# Machine-learning estimates for materials that may not exist

Crystal; Symmetry; Functional; ΔE_f [eV atom⁻¹]
monoclinic SnNiO3; P2_1/c; ML-r2SCAN meta-GGA; -1.6
monoclinic Co2Cu2N7; C2; ML-r²SCAN+U; 0.3
tetragonal Ir2Ga2Zn9Ca4; I4_1/acd; ML-r2SCAN meta-GGA; -0.4
monoclinic TaRhO4; P2; ML-r2SCAN meta-GGA; -2.2